These calculated values have been blurred a little, so none is exact

approximate HSE06 predicts that Zn substituting for Ga beside substitutional Li on the Ga sublattice in wurtzite GaN in P63mc (remark: the host may rearrange around Li_Ga–Zn_Ga(+1); a lower state of Li_Ga–Zn_Ga(+1) may be missing; the host may rearrange around Li_Ga–Zn_Ga(0)) has a +1/0 charge-state transition energy above the VBM of -0.06 eV. approximate HSE06 gives Pd(i)^+2 in TiO2 (anatase) a migration enthalpy (in all three dimensions) of 1.75 eV.